Neither calculated nor measured, every value below is a machine-learned model's estimate of what the named method would find. Some random noise has been added.

Here the association energy (neutral pair from neutral constituents, energy released on pairing) for a vacancy of O next to Mg on La's site in hexagonal La2O3 (P-3m1) is given by surrogate HSE06 as about 3.68 eV.
Going by surrogate HSE06, the binding energy E_b (positive means attraction) for neutral defects for a complex of a niobium-for-tin substitution and a titanium-for-tin substitution in α-SnO should be about 0.15 eV.
Our surrogate HSE06 estimate of the binding energy of the complex for neutral defects (> 0 is attractive) for a La dopant on a Ga site paired with an O interstitial in zinc-blende GaP (F-43m) is about 0.7 eV.
Q: What is the surrogate HSE06 binding energy E_b for neutral defects (positive = bound) for strontium-site barium complexed with titanium-site gallium (Ba(Sr)–Ga(Ti)) in tetragonal STO (I4/mcm, tetragonal)? A: 0.64 eV.
In surrogate HSE06, the binding energy (positive if they attract) (between neutral defects) associated with a pair made of a phosphorus-for-oxygen substitution and a nitrogen-for-oxygen substitution in α-tin monoxide is about 0.2 eV.
Surrogate HSE06 puts the pairing energy (neutral defects, energy released on pairing) for the Bi_{Se}–P_{Se} pair in ZnSe at 0.7 eV.
For the C–Mn complex (C_i–Mn_i) in cubic CaF2 (Fm-3m, #225), we find the surrogate HSE06 binding energy (positive if they attract) (between neutral defects) to be 6.6 eV.
This section concerns a C–Ti defect pair (C(O)–Tiᵢ) in rutile GeO₂, whose association energy for neutral pair from neutral constituents (energy cost of separating the pair) in surrogate HSE06 is 4.2 eV.
The surrogate HSE06 data give the binding energy of the complex for neutral defects (> 0 is attractive) for a pair made of Mo incorporated on the N sublattice and a Cl interstitial defect in sinoite (Si2N2O) as about 2.24 eV.
The value we adopt for the surrogate HSE06 association energy (energy released on pairing, with all species neutral) of the first-neighbour pair formed by Bi on the Mo sublattice and substitutional Br on the Se site in ML MoSe₂ is about 2.6 eV.
For the Cl_O–Cr_Ti complex in anatase TiO2, the surrogate HSE06 pair binding energy for neutral pair from neutral constituents (> 0 is attractive) is 3.7 eV.
In the surrogate HSE06 description of F at a site normally held by Mo in the first coordination shell of an added Au atom on top of the layer in ML MoTe₂, the neutral complex binding energy is about 3.0 eV.
Surrogate HSE06 puts the binding energy of the complex (neutral defects, energy released on pairing) for the F–S complex (FO–SO) in rutile tin(IV) oxide (P42/mnm, #136) at -0.02 eV.
Modelling the Ca–F complex (Ca$_\text{Ga}$–F$_\text{Sb}$) in gallium antimonide-I with surrogate HSE06, one finds that the binding energy (positive if they attract) (between neutral defects) is about 3.12 eV.
In the surrogate HSE06 description of the Pd-Mn pair (Pd_{In}–Mnᵢ) in zincblende indium phosphide, the Eb (neutral pair from neutral constituents, positive = bound) is about 1.61 eV.
